Machine-learning estimates, not calculations

At the estimated HSE level, the Be–K complex (Be_C–Kᵢ) in cubic diamond (carbon) (remark: shallow levels aren't counted) shows a trap depth Ec − Et (+1/0) of 4.43 eV. At the ML-r²SCAN level, vacancy-assisted diffusion of substitutional Re on Si sites in C54 titanium disilicide shows a migration barrier of 1.8 eV. At the ML-HSE level, the N–Sr complex (N_As–Sr_Ga) in zinc-blende gallium monoarsenide (F4̄3m) shows an Eb ((N_As-Sr_Ga)⁰ from N_As⁰ + Sr_Ga⁰, isolated defects minus complex) of 0.96 eV. At the estimated HSE level, Fe on Zn's site next to interstitial Na in ZnTe (F-43m) shows an Eb (Fermi energy at the valence band edge, isolated defects minus complex) of 0.03 eV.